La2Zn6AgGe7Pt15 (Amm2) was studied in ML-r²SCAN, where its R(633 nm) equals 55.5 %.
Zr2AuC (Cmcm) was studied in ML-r²SCAN, where its R(633 nm) equals 48.6 %.
Ti6CoPt5 (Cmmm) was studied in ML-r²SCAN, where its R(633 nm) equals 59.1 %.
Within ML-r²SCAN, Hf8P3NS4 (R-3m) is found to have a R(633 nm) of 61.0 %.
Co2IrPdAl4 (R-3m) was studied in ML-r²SCAN, where its R(633 nm) equals 50.4 %.
Within ML-r²SCAN, LaMg7Si9Pd7Pt12 (P4/nmm) is found to have a R(633 nm) of 55.9 %.
Hf3Pd4P4 (Pm) was studied in ML-r²SCAN, where its R(633 nm) equals 49.5 %.
CaRu2Sn2B (P4/mmm) was studied in ML-r²SCAN, where its R(633 nm) equals 41.5 %.
Within ML-r²SCAN, Sr5LaSc14Al28Ir21N7 (P-1) is found to have a R(633 nm) of 47.5 %.
TiTc2Ni3 (P4/mmm) was studied in ML-r²SCAN, where its R(633 nm) equals 62.8 %.
Within ML-r²SCAN, YbPdGe3 (I4mm) is found to have a R(633 nm) of 56.5 %.
Within ML-r2SCAN+rVV10, La3GeBr3 (I4_132) is found to have a R(633 nm) of 22.0 %.
ordered ScSn0.5Ge0.5 (C2/m) was studied in ML-r²SCAN, where its R(633 nm) equals 47.9 %.
Within ML-r²SCAN, BaGaSn3 (I4mm) is found to have a R(633 nm) of 59.0 %.
Within ML-r²SCAN, Eu3Ni4In7 (C2/m) is found to have a R(633 nm) of 61.3 %.
Within ML-r2SCAN+rVV10, Ag5MnTe6 (P6/mmm) is found to have a R(633 nm) of 46.4 %.